# Estimates from a network trained on simulations for known or invented materials (not first-principles results)

Calculations on ThPaFe2Ge2 (P3) with ML-DFT (r2SCAN) yield a Poisson's ratio of 0.307.
Calculations on Ca5V2N6 (C2/c) with ML-DFT (r2SCAN) yield a Poisson's ratio of 0.284.
Calculations on Sb2ZrMo (#71) with ML-DFT (r2SCAN) yield a Poisson's ratio of 0.255.
With ML-DFT (r2SCAN), we obtain for HfPtZn (P-62m) a Poisson's ratio of 0.363.
Calculations on Sr2Cd3As2O2 (#139) with ML-DFT (r2SCAN) yield a Poisson's ratio of 0.260.
With ML-DFT (r2SCAN), we obtain for Be2Ge2As3P (#5) a Poisson's ratio of 0.196.
With ML-r2SCAN+rVV10, we obtain for Pb2Te5 (#1) a Poisson's ratio of 0.300.
With ML-r2SCAN+rVV10, we obtain for C7H7IN2O3 (P-1) a Poisson's ratio of 0.308.
Calculations on lithium fluoride (#11) with ML-r2SCAN+rVV10 yield a Poisson's ratio of 0.269.
Calculations on ZrZnTeAl (#47) with ML-DFT (r2SCAN) yield a Poisson's ratio of 0.263.
With ML-DFT (r2SCAN), we obtain for BaPr4 (I4/mmm) a Poisson's ratio of 0.243.
Calculations on In3HfF7 (P1) with ML-r2SCAN+rVV10 yield a Poisson's ratio of 0.274.
Calculations on CaAu4Zn9 (#140) with ML-DFT (r2SCAN) yield a Poisson's ratio of 0.389.
Calculations on Zr6O (#162) with ML-DFT (r2SCAN) yield a Poisson's ratio of 0.287.
Calculations on Zr5IrIn3 (#193) with ML-DFT (r2SCAN) yield a Poisson's ratio of 0.294.
With ML-r2SCAN+rVV10, we obtain for Ra3SbN (#194) a Poisson's ratio of 0.288.
With ML-DFT (r2SCAN), we obtain for Sc2HfCo3 (#123) a Poisson's ratio of 0.235.
With ML-DFT (r2SCAN), we obtain for Ho2Ti3Ru2C5 (#156) a Poisson's ratio of 0.282.
Calculations on Al2WB3 (#65) with ML-DFT (r2SCAN) yield a Poisson's ratio of 0.220.
With ML-DFT (r2SCAN), we obtain for Zr4SnTeS7 (#166) a Poisson's ratio of 0.256.
With ML-DFT (r2SCAN), we obtain for Cu5Zr3 (#65) a Poisson's ratio of 0.380.
With ML-DFT (r2SCAN), we obtain for Ni3VSe2S2 (#35) a Poisson's ratio of 0.286.
With ML-DFT (r2SCAN), we obtain for HfMg8Sc13In6 (#6) a Poisson's ratio of 0.266.
Calculations on Gd6UO12 (R-3) with ML-DFT (r2SCAN) yield a Poisson's ratio of 0.315.
With ML-r2SCAN+U, we obtain for Ac2Mn2TeAsO12 (#2) a Poisson's ratio of 0.317.
Calculations on SmPtIn (P-62m) with ML-DFT (r2SCAN) yield a Poisson's ratio of 0.357.
Calculations on Pd2HfSi5 (I4mm) with ML-DFT (r2SCAN) yield a Poisson's ratio of 0.317.
With ML-r2SCAN+rVV10, we obtain for C2H6RbN4O4P (Fdd2) a Poisson's ratio of 0.295.
Calculations on Sr4NiSeS2 (#10) with ML-DFT (r2SCAN) yield a Poisson's ratio of 0.235.
With ML-DFT (r2SCAN), we obtain for Ba8In3Ga9Pt3Rh (#4) a Poisson's ratio of 0.284.
With ML-DFT (r2SCAN), we obtain for CaZr2PdCu2Al3 (Amm2) a Poisson's ratio of 0.300.
Calculations on Cu4Fe3S10 (#14) with ML-r2SCAN+rVV10 yield a Poisson's ratio of 0.263.